Estimates, from a fitted model

# ML-estimated Young's modulus [gigapascals]; ML-estimated bulk modulus K [GPa]; ML-estimated formation energy [eV per atom]; ML-estimated Debye temperature [kelvin]
O8Cr: 19.5, 11.6, -0.53, 238
Ga0.9Ge0.1Se3Cu2: 65, 64, -0.44, 248
Pt0.95Co0.05: 183, 289, 0.03, 242
Ti6AlSiN4: 312, 207, -1.49, 721
SnCrLiO4: 176, 134, -2.21, 527
TaB1.8432O0.0768: 526, 323, -0.71, 631
CdAlH12N4: 30.0, 19.8, -0.31, 346
Fe2NbTaO8: 213, 200, -2.46, 502
Au2La2BaS7: 57, 48.2, -1.48, 212
Ta0.56Fe0.44: 262, 238, -0.14, 342
Ta0.9Nb0.1C0.88: 500, 336, -0.75, 592
GaAg3: 73, 97, -0.05, 208
Sn0.98Ga0.02Te: 59, 37.3, -0.30, 199
Nb4.7Fe8.3: 255, 223, -0.13, 451
Ga2Ge2O7: 152, 116, -2.07, 490
Nb0.6Ta0.4Si0.95: 300, 206, -0.61, 458
TbInNb2: 109, 102, -0.23, 238
GaMnPt2: 129, 181, -0.61, 231
Ti3Rh: 56, 146, -0.50, 254
V0.24Nb0.76: 102, 161, -0.03, 277
Ru4SmSb12: 132, 100, -0.35, 262
VH: 205, 163, -0.20, 630
Al2CaC2: 240, 124, -0.43, 750
Re4Zr6C7N3: 390, 282, -0.84, 522
Co6.65Nb6.35: 237, 223, -0.18, 385
WMgCe2O6: 184, 153, -3.20, 421
AlMnLi3F8: 90, 74, -3.37, 512
Nb4INi: 144, 136, -0.25, 275
PtAg6SeO8: 55, 84, -0.47, 220
TiNi2Cl4: 44.9, 27.5, -1.28, 237
Hf0.03Cr0.97Be12: 296, 132, -0.08, 1044
Mn2Ga0.1B0.9: 330, 216, -0.31, 647